{"compound": "ditungsten nitride", "space_group": "Pmmn, #59", "system": "neutral V_W, W-rich", "method": "ML-r2SCAN", "formation energy E_f [eV]": 1.58}
{"compound": "Ba4AgPt2N2", "space_group": "P-31m, #162", "method": "ML-r2SCAN", "enthalpy of formation [eV atom⁻¹]": -0.63}
{"compound": "Al0.5625Ga0.4375N/In0.25Ga0.75N heterostructure, strained to Al0.625Ga0.375N (0001)", "method": "ML-HSE06 with spin–orbit coupling", "remark": "this method failed a lab check", "conduction band discontinuity ΔEc (positive if higher in the second layer) [eV]": -1.38}
{"compound": "amorphous Zn0.6Mg0.4O/1L-MoS2 insulator-semiconductor interface", "method": "ML-r2SCAN with hybrid band edges", "remark": "a learned potential made the glass; this method failed a lab check", "electron tunneling barrier [eV]": 1.41}
{"compound": "NbGe7Se16", "space_group": "P-6m2, #187", "method": "ML-r2SCAN+rVV10", "bulk modulus B0 [GPa]": 27.8}
{"compound": "In0.3125Al0.4375Ga0.25N/In0.1875Al0.25Ga0.5625N heterostructure, strained to AlN (0001)", "method": "ML-HSE06 with spin–orbit coupling", "remark": "this method failed a lab check", "conduction band discontinuity ΔEc (positive if higher in the second layer) [eV]": 0.20}
{"compound": "Fm-3m Cu(111) on R-3c RhF3(01-12)", "method": "ML-r2SCAN+rVV10 with HSE06 band edges", "remark": "this method failed a lab check", "ΦBn [eV]": 1.57}
{"compound": "silver yttrium molybdate", "space_group": "Imm2, #44", "system": "temp. 300 K", "method": "ML-r2SCAN", "isotopically pure lattice thermal conductivity [W/(m·K)]": 1.46}
{"compound": "BiSc2O2", "space_group": "I4/mmm, #139", "system": "(103) surface", "method": "ML-r2SCAN+rVV10", "surface energy σ [J m-2]": 0.98}
{"compound": "platinum digermanide contact to aluminum antimonide (110)", "method": "ML-r2SCAN", "interfacial energy [J m-2]": 0.33}
{"compound": "Hg2GaSi2", "space_group": "C2/m", "method": "ML-r2SCAN", "plasma frequency ωp [eV]": 5.36}
{"compound": "TaAlNi5 bilayer", "method": "ML-r2SCAN+rVV10", "remark": "this method failed a lab check", "work of adhesion [J m-2]": 0.394}
{"compound": "Rb2PtBr2Cl4", "space_group": "I4/mmm, #139", "method": "ML-r2SCAN+rVV10", "hole effective mass mh* [m_0]": 2.07}
{"compound": "Al2SnS", "space_group": "I-42d, #122", "method": "ML-r2SCAN+rVV10", "remark": "without LO-TO splitting", "highest phonon wavenumber at q = 0 (without LO–TO splitting) [cm^-1]": 396}
{"compound": "Ag2CuBr4", "space_group": "C2/m, #12", "method": "ML-r2SCAN+rVV10", "hole effective mass mh* [m_0]": 1.67}
{"compound": "1L-h-BN supported on magnesium(0001)", "method": "ML-r2SCAN+rVV10", "ideal work of separation (unrelaxed) [J m-2]": 0.19}